## Si0.52Mg0.44Ti0.04OxNy glass (N/(N+O) = 0.25)
ML-hybrid DFT (HSE06) results
remark: a learned potential made the glass
estimated Eg including tail states: 3.85 eV

## GeO2-Ta2O5-La2O3 glass (22.8 mol% Ta2O5 and 11.4 mol% La2O3, balance GeO2)
ML-DFT (r2SCAN) results
remark: a learned potential made the glass
estimated Eg including tail states: 3.87 eV

## Te48Se27Ge25 glass
ML-hybrid DFT (HSE06) results
remark: a learned potential made the glass
estimated bandgap energy with band tails omitted: 1.54 eV

## Si0.48Ta0.46Y0.06OxNy glass (N/(N+O) = 0.06)
ML-DFT (r2SCAN) results
remark: a learned potential made the glass
estimated Eg including tail states: 3.37 eV

## Ta2O5-SiO2-MgO-TiO2 glass (35.1 mol% SiO2, 25.7 mol% MgO and 4.1 mol% TiO2, balance Ta2O5)
ML-DFT (r2SCAN) results
remark: a learned potential made the glass
estimated Eg including tail states: 3.65 eV

## Se53Si34Ge13 glass
ML-hybrid DFT (HSE06) results
remark: a learned potential made the glass
estimated bandgap energy with band tails omitted: 2.35 eV

## Al2O3-MgO-Ta2O5 glass (31.3 mol% Al2O3 and 17.9 mol% Ta2O5, balance MgO)
ML-hybrid DFT (HSE06) results
remark: a learned potential made the glass
estimated Eg including tail states: 5.11 eV

## Te63Sb37 glass
ML-r2SCAN+D3 results
remark: a learned potential made the glass
estimated bandgap energy with band tails omitted: 0.92 eV

## Si0.43Sc0.41Al0.16OxNy glass (N/(N+O) = 0.27)
ML-hybrid DFT (HSE06) results
remark: a learned potential made the glass
estimated Eg including tail states: 4.27 eV

## S62Se20Ge18 glass
ML-hybrid DFT (HSE06) results
remark: a learned potential made the glass
estimated bandgap energy with band tails omitted: 2.93 eV

## amorphous Ta38La37Si25 oxynitride with 29% N
ML-hybrid DFT (HSE06) results
remark: a learned potential made the glass
estimated Eg including tail states: 3.83 eV

## Ta2O5-SiO2-SrO glass (29 mol% Ta2O5 and 21.9 mol% SrO, balance SiO2)
ML-DFT (r2SCAN) results
remark: a learned potential made the glass
estimated Eg including tail states: 3.91 eV

## As35Te33Si16Ge10Se6 glass
ML-hybrid DFT (HSE06) results
remark: a learned potential made the glass
estimated bandgap energy with band tails omitted: 1.60 eV

## Al2O3-Ta2O5-SiO2 glass (31.9 mol% SiO2 and 29.4 mol% Ta2O5, balance Al2O3)
ML-hybrid DFT (HSE06) results
remark: a learned potential made the glass
estimated Eg including tail states: 4.93 eV

## Te92As8 glass
ML-r2SCAN+D3 results
remark: a learned potential made the glass
estimated bandgap energy with band tails omitted: 0.85 eV

## Se48Ga31Ge12Te9 glass
ML-r2SCAN+D3 results
remark: a learned potential made the glass
estimated bandgap energy with band tails omitted: 1.77 eV

## Si0.64Y0.22Sc0.14OxNy glass (N/(N+O) = 0.2)
ML-hybrid DFT (HSE06) results
remark: a learned potential made the glass
estimated Eg including tail states: 4.68 eV

## SiO2-Y2O3-Al2O3 glass (16.1 mol% Y2O3 and 12.9 mol% Al2O3, balance SiO2)
ML-DFT (r2SCAN) results
remark: a learned potential made the glass
estimated Eg including tail states: 4.67 eV

## Si0.96La0.04OxNy glass (N/(N+O) = 0.15)
ML-hybrid DFT (HSE06) results
remark: a learned potential made the glass
estimated Eg including tail states: 4.84 eV

## Ga0.89Al0.11O1.5 glass
ML-DFT (r2SCAN) results
remark: a learned potential made the glass
estimated Eg including tail states: 3.19 eV

## Al2O3-SiO2-TiO2 glass (42.9 mol% Al2O3 and 10 mol% TiO2, balance SiO2)
ML-DFT (r2SCAN) results
remark: a learned potential made the glass
estimated Eg including tail states: 3.21 eV

## amorphous Mg56Si29Sc15 oxide
ML-hybrid DFT (HSE06) results
remark: a learned potential made the glass
estimated Eg including tail states: 5.28 eV

## amorphous As74Al15Y6Ti5 oxide
ML-DFT (r2SCAN) results
remark: a learned potential made the glass
estimated Eg including tail states: 3.37 eV

## Al2O3-MgO-SiO2 glass (31.6 mol% Al2O3 and 26.3 mol% SiO2, balance MgO)
ML-DFT (r2SCAN) results
remark: a learned potential made the glass
estimated Eg including tail states: 4.03 eV